Note: every value here is a machine-learned estimate of the named method's result; none was calculated or measured. Some random noise has been added.

For the 1NN complex of interstitial Au with an interstitial Zn atom in Si (Fd-3m), the ML-predicted HSE06 neutral complex binding energy is 1.60 eV.
Question: For ReSi (relaxed from COD 4124670) on Si(111) with the H_i defect at the interface (remark: an idealized interface), what is the segregation energy (best interface site versus semiconductor bulk, negative values favour pile-up) in ML-predicted r2SCAN? Answer: about -1.0 eV.
The ML-predicted HSE06 prediction for the neutral complex binding energy of a complex of an extra Zr atom between lattice sites and an interstitial Au atom at nearest-neighbour separation in 3C-SiC is about 3.2 eV.
According to ML-predicted r2SCAN, the relaxed work of adhesion for the Cr(110)-on-TaN-ended TaN(11-21) (ε-TaN structure) interface carrying 1.4 atoms/nm² of Zr (remark: not checked against measurements) equals 3.6 J/m².
For Ba on the Cd sublattice immediately neighbouring Li on the Cd sublattice in CdTe (F-43m), the pairing energy (isolated neutral defects minus neutral pair, positive if bound) expected from ML-predicted HSE06 is 0.4 eV.
Method: ML-predicted r2SCAN; property: impurity-modified work of separation; structure: Cu(111) on corundum-type In2O3(0001) with 7.6 atoms/nm² of H where the two meet (remark: not checked against measurements); value: 0.5 J/m2.
Applied to a dopant-vacancy complex of composition Mg4V in Si after capturing the Au_i defect (remark: all defects neutral), ML-predicted HSE06 gives the binding energy of the added interstitial as 4.4 eV.
Entry for N substituting for Si sitting between the GdSi film and the Si(110) surface (remark: an idealized interface): ML-predicted r2SCAN interface segregation energy = about -3.03 eV.
Next is a layer of Fe(110) on a substrate of fluorite-type SrF2(111) with a sheet density of 2.3e14 S atoms per cm² sandwiched between them (remark: not checked against measurements), where ML-predicted r2SCAN puts the relaxed work of separation (cost per unit area of detaching the film, with the impurity on the more favourable face) at 0.2 J/m².
Within ML-predicted r2SCAN+rVV10, the work of separation (relaxed separated slabs minus the joined interface, per unit area, with the impurity on its preferred side) for Ca(001) deposited over H at an areal density of 10.2 nm^-2 on Ga2O3(100) (β-gallia structure) (remark: this method failed a lab check: a work of adhesion's change between two substrates) comes to 1.16 J/m².
If you need the defect binding energy (pair and separate parts all uncharged, positive means bound) for Be occupying one Ge site next to one W atom in an interstitial position in SiGe (F-43m), ML-predicted HSE06 gives about 1.56 eV.
This section concerns the interface between In(101) and TiSi2(010) (C54 structure) containing 4.9 O atoms per square nanometre (remark: not checked against measurements), whose work of separation (relaxed separated slabs minus the joined interface, per unit area, with the impurity on its preferred side) in ML-predicted r2SCAN is 0.8 J/m².
The ML-predicted HSE06 number for the neutral-pair binding energy (positive when the pair is more stable than its separate neutral parts) of the Br_S substitutional defect next to the B_Mo substitutional defect in MoS2 (P63/mmc) is 1.7 eV.
Question: For a single Sb atom replacing O immediately neighbouring a single In atom replacing Zr in HfZrO4 (Pc), what is the defect-pair binding energy (all species neutral, positive for attraction) in ML-predicted HSE06? Answer: about 2.75 eV.
ML-predicted r2SCAN+rVV10 predicts the interfacial work of separation (both surfaces relaxed, impurity retained by the one that binds it more strongly) for the Cu(111)/HfSiO4(100) (zircon structure) junction incorporating S at an areal density of 11.5 nm^-2 (remark: this method failed a lab check: a work of adhesion's change between two substrates) to be about 0.42 J/m2.
Estimated defect-defect binding energy for the first-neighbour pair formed by substitutional C on the As site and one P atom in place of a host As atom in In0.5Ga0.5As, with In and Ga in alternate (001) planes (the real alloy is mostly random) (remark: all defects neutral) (ML-predicted HSE06): 0.2 eV.
The incremental binding energy (separate cluster and interstitial minus the combined complex, all neutral) that ML-predicted HSE06 assigns to the complex formed when one Na atom in an interstitial position joins the Mg2V complex in Si (Fd-3m) is 1.72 eV.
The ML-predicted HSE06 number for the neutral-pair binding energy of interstitial Mn with Li substituting for Si as its nearest neighbour in SiGe (F-43m) is 2.0 eV.
